These calculated values have been blurred a little, so none is exact.

We consider tantalum interstitial migration in diamond-cubic silicon (Fd-3m, neutral charge state, unpaired electrons: 1) (remark: If the spin changes on the way, to 3 unpaired electrons, the barrier in r2SCAN could be as low as 2.43 eV; If the spin changes on the way, to 3 unpaired electrons, the barrier in HSE06 could be as low as 2.36 eV), for which the approximate r2SCAN three-dimensional migration energy is 1.7 eV.
Question: For a Ni₂Si(100) (Pnma)/LiB₃O₅(100) (Pna2₁) Schottky contact (remark: this method failed a lab check: a barrier's change between two metals on one substrate), what is the Schottky barrier to the valence band in approximate r2SCAN+rVV10 with HSE06 band edges? Answer: 4.7 eV.
In this work, the E_seg (bulk → site) for the S impurity occupying Si site 5 in layer 1 of an amorphous Ti₀.₅₀Si₀.₅₀ contact to Si (3 Ti and 2 Si neighbors, wide sample 4) at the approximate HSE06+SOC level is about -2.3 eV.
Modelling Cl as an interstitial at the interface of Ge on Si0.25Ge0.75(001) (1.59×10¹⁴ per cm²) (remark: another sort of site lies lower; the alloy is an ordered stand-in) with approximate HSE06, one finds that the partitioning energy (bulk Ge minus bulk Si₀.₂₅Ge₀.₇₅) is about 0.2 eV.
Going by approximate r2SCAN, the change in the band offsets of In₀.₅Al₀.₅P relative to In₀.₅Ga₀.₅P for Sc substituting for Al, Ga or In at the In₀.₅Al₀.₅P/In₀.₅Ga₀.₅P(001) interface (1.55×10¹⁴ per cm²) should be about 0.02 eV.
In the approximate r2SCAN+rVV10 with HSE06 band edges description of LaCrO₃(001) (Pnma)/LaAlO₃(10-14) (R-3c), the conduction band offset of LaCrO₃ with respect to LaAlO₃ is about -0.6 eV.
At the approximate HSE06 level, the acceptor level (0/-) below E_c for arsenic on the nitrogen site in wurtzite aluminum nitride (P6₃mc) (remark: As_N can rearrange into a lower defect; at or just beyond a band edge in HSE06) is -0.7 eV.
For FeGa₃(001) (P4₂/mnm)/Rb₂HgO₂(001) (I4/mmm), the valence band offset of FeGa₃ with respect to Rb₂HgO₂ expected from approximate r2SCAN+rVV10 with HSE06 band edges is 2.6 eV.
Evaluating the three-dimensional migration energy for hafnium interstitial migration in bixbyite scandia (Ia-3, 4+ charge state) (remark: In r2SCAN another form that isn't compact lies up to 0.1 eV below the one that the barrier counts from) with approximate HSE06 gives 3.0 eV.
This section concerns the HgI₂/In2Se3-tet vdW heterojunction, whose conduction band offset of HgI₂ with respect to In₂Se₃-tet in approximate r2SCAN+rVV10 with HSE06 band edges is about 0.12 eV.
Note that the approximate r2SCAN energy of the lowest-lying structure found with net charge +1 and pair distance 3.56 Å, referenced to the closest pair for a defect pair of lanthanum on the aluminum site and chlorine on the oxygen site in sapphire (aluminum oxide) is 0.9 eV.
For a system consisting of a defect pair of a magnesium monovacancy and gallium on the magnesium site in magnesium oxide (MgO) (Fm-3m), the approximate HSE06 double donor level (2+/+) above E_v is -0.1 eV.
We report the approximate PBE0 binding energy (V(O)× + Hᵢ′ -> (V(O)-Hᵢ)′, positive = bound) for a defect pair of an interstitial hydrogen atom and an oxygen monovacancy in zircon-type hafnium silicate as 0.37 eV.
For the hydrogen interstitial at the interface between In₀.₂₅Ga₀.₇₅N and the GaN(0001) substrate (2.85×10¹⁴ per cm²), approximate r2SCAN gives the interface segregation energy with respect to a bulk-like site in In₀.₂₅Ga₀.₇₅N as about -0.05 eV.
For Ti migration by the interstitial mechanism in BN (F-43m, zinc-blende, charge +2), the three-dimensional migration energy expected from approximate HSE06 is about 1.39 eV.
Based on approximate r2SCAN, the interface segregation energy with respect to a bulk-like site in InP for Mg substituting for Ga or In at the In₀.₅Ga₀.₅As/InP(001) interface (0.72×10¹⁴ per cm²) is estimated at about -0.1 eV.
